Approximate values from a learned model for real and hypothetical materials (not calculations).

Calculations on amorphous Sb22Se51Te27 with ML-r2SCAN+rVV10 (remark: a learned potential made the glass) yield a mean coordination number of 2.4.
Calculations on amorphous Sn–As–Sb (63 at.% Sn, 19 at.% As and 18 at.% Sb) with ML-r2SCAN+rVV10 (remark: a learned potential made the glass) yield a mean coordination number of 4.2.
Calculations on amorphous Ti81B9Si10 with ML-r2SCAN (remark: a learned potential made the glass) yield a mean coordination number of 11.8.
Calculations on amorphous Co–Sc (83 at.% Co and 17 at.% Sc) with ML-r2SCAN (remark: a learned potential made the glass) yield a mean coordination number of 12.5.
Calculations on amorphous In–Sb–S (15 at.% In, 21 at.% Sb and 64 at.% S) with ML-r2SCAN+rVV10 (remark: a learned potential made the glass) yield a mean coordination number of 3.1.
With ML-r2SCAN+rVV10, we obtain for amorphous Ag–Sb–Te–Se (11 at.% Ag, 12 at.% Sb, 57 at.% Te and 20 at.% Se) (remark: a learned potential made the glass) a mean coordination number of 3.0.
With ML-r2SCAN+rVV10, we obtain for amorphous Ta–Sb–Te–Se (16 at.% Ta, 11 at.% Sb, 33 at.% Te and 40 at.% Se) (remark: a learned potential made the glass) a mean coordination number of 3.3.
With ML-r2SCAN+rVV10, we obtain for amorphous Si–P–S (32 at.% Si, 50 at.% P and 18 at.% S) (remark: a learned potential made the glass) a mean coordination number of 3.3.
Calculations on amorphous Hf–As (16 at.% Hf and 84 at.% As) with ML-r2SCAN+rVV10 (remark: a learned potential made the glass) yield a mean coordination number of 4.6.
Calculations on amorphous Mo–La–Co–W (44 at.% Mo, 35 at.% La, 17 at.% Co and 4 at.% W) with ML-r2SCAN (remark: a learned potential made the glass) yield a mean coordination number of 11.8.
Calculations on amorphous Fe84B7P9 with ML-r2SCAN (remark: a learned potential made the glass) yield a mean coordination number of 12.3.
With ML-r2SCAN, we obtain for amorphous Fe–Al–La (77 at.% Fe, 14 at.% Al and 9 at.% La) (remark: a learned potential made the glass) a mean coordination number of 12.2.
Calculations on amorphous Ge32Te37Se31 with ML-r2SCAN+rVV10 (remark: a learned potential made the glass) yield a mean coordination number of 2.6.
Calculations on amorphous Zr47Zn46Bi7 with ML-r2SCAN (remark: a learned potential made the glass) yield a mean coordination number of 11.6.
Calculations on amorphous Ge–Si–Te–Se (5 at.% Ge, 7 at.% Si, 5 at.% Te and 83 at.% Se) with ML-r2SCAN+rVV10 (remark: a learned potential made the glass) yield a mean coordination number of 2.2.
Calculations on amorphous Ca–Fe–Zr (74 at.% Ca, 15 at.% Fe and 11 at.% Zr) with ML-r2SCAN (remark: a learned potential made the glass) yield a mean coordination number of 12.1.
Calculations on amorphous Ti–H (37 at.% Ti and 63 at.% H, density 1.435 g/cm³) with ML-r2SCAN+rVV10 (remark: a learned potential made the glass; the potential biases the coordination) yield a mean coordination number of 7.2.
With ML-r2SCAN+rVV10, we obtain for amorphous Co–H (52 at.% Co and 48 at.% H, density 1.506 g/cm³) (remark: a learned potential made the glass; the potential biases the coordination) a mean coordination number of 8.2.
Calculations on amorphous Ca–Y–Zr (71 at.% Ca, 18 at.% Y and 11 at.% Zr) with ML-r2SCAN (remark: a learned potential made the glass) yield a mean coordination number of 12.3.
With ML-r2SCAN+rVV10, we obtain for amorphous S51Se49 (remark: a learned potential made the glass) a mean coordination number of 2.2.
Calculations on amorphous Fe–Ta–Si (79 at.% Fe, 14 at.% Ta and 7 at.% Si) with ML-r2SCAN (remark: a learned potential made the glass) yield a mean coordination number of 12.7.
Calculations on amorphous Co–Fe–Ge–P (42 at.% Co, 28 at.% Fe, 14 at.% Ge and 16 at.% P) with ML-r2SCAN (remark: a learned potential made the glass) yield a mean coordination number of 11.8.
Calculations on amorphous Ga23S34Se21Te22 with ML-r2SCAN+rVV10 (remark: a learned potential made the glass) yield a mean coordination number of 2.7.
Calculations on amorphous Si–Sb–Se (12 at.% Si, 40 at.% Sb and 48 at.% Se) with ML-r2SCAN+rVV10 (remark: a learned potential made the glass) yield a mean coordination number of 2.7.